Machine-learning estimates, not calculations

Task: estimate the surrogate HSE06 result for a complex of Sn occupying one Hf site and substitutional Ag on the Hf site at nearest-neighbour separation in polar orthorhombic HfO2.
Answer: fixed-charge binding energy (q = +1) 0.25 eV